Output of a DFT surrogate for possibly hypothetical materials (not simulated directly)

ML-r2SCAN run on HfPS2 (C2/c) finished: cohesive energy with spin-orbit coupling = 4.97 eV/atom
ML-r2SCAN+U shifted to the HSE06 gap run on ZrGaO3 (P63/mmc) finished: Abbe number = 18.2
ML-r2SCAN run on Ca2Ag2AsP (P-6m2) finished: estimated gap slope with log volume = -3.37 eV
ML-r2SCAN+rVV10 shifted to the HSE06 gap run on NiH29C27Br8O7 (I212121) finished: birefringence at long wavelengths = 0.134
ML-r2SCAN run on Zr2ScY (P4/mmm) finished: transverse sound speed = 2.50 km/s
ML-r2SCAN run on AgZr2Zn (P4mm) finished: states at Fermi level = 0.501 per eV per atom
ML-r2SCAN run on ZnAu8Ti2 (C2/m) finished: reflectance (450 nm) = 51.1 %
ML-HSE06+SOC run on InGaP (In fraction 0.5)/GaAsP (P fraction 0.25) heterostructure (substrate: GaAs(001)) finished: estimated second layer's gap = 1.51 eV
ML-r2SCAN+SOC run on Ga2PbS4 (Fddd) finished: conduction spin splitting coefficient α = 0.0000 eV Å
ML-r2SCAN run on SnSrGeO5 (P-1) finished: electron density of states mass = 0.35 m_e
ML-r2SCAN+rVV10 run on Ag2SrCaP2 (P-3m1) finished: electron mass (in the ab plane) = 0.34 m_e
ML-r2SCAN run on ZrBaGe2O7 (C2), at 300 K finished: four phonon percent of heat carrying phonons scattering = 10.6
ML-HSE06 run on GaCdLiF6 (P-31c) finished: electronic polarisability = 7.2 Å³ per formula unit
ML-r2SCAN+U run on LiMo4O28P7 (P-1) finished: largest spin moment within a sphere = 0.53 μB
ML-r2SCAN run on VGaZn (Amm2) finished: resistivity times mean free path along best axis = 16.7 ×10⁻¹⁶ Ω m²
ML-HSE06+SOC run on AlAs/InGaAs (In fraction 0.9375) heterostructure (substrate: GaAs(001)) finished: estimated second layer's gap = 0.366 eV
ML-r2SCAN run on Ba2CdZnO2Se2 (P3m1), neutral Cd vacancy, Cd-rich finished: change of net moment = 0.00 μB
ML-r2SCAN run on AlCoRuV (F-43m) finished: reflectance (550 nm) = 57.8 %
ML-HSE06+SOC run on Hg0.375Cd0.625S0.5625Te0.4375/InPSb (Sb fraction 0.1875) heterostructure (substrate: GaSb(001)) finished: estimated first layer's gap = 0.70 eV
ML-r2SCAN+rVV10 with HSE06 band edges run on orthorhombic Na2PtO2(011) covered by D03 LaMg3(111) (remark: this method failed a lab check) finished: hole barrier = 2.52 eV
ML-r2SCAN run on Ca7Zn3Ba2 (P2/m) finished: highest plasma frequency = 2.08 eV
ML-r2SCAN run on ZnIrZr4 (I422) finished: resistivity times mean free path along worst axis = 22.5 ×10⁻¹⁶ Ω m²
ML-r2SCAN run on PdRh2Ti (P4/mmm) finished: reflectance (633 nm) = 65.4 %
ML-r2SCAN run on Re21Ti5Si3 (R3m) finished: absorption of a small sphere in water (700 to 1350 nm) = 2.99 μm²/μm³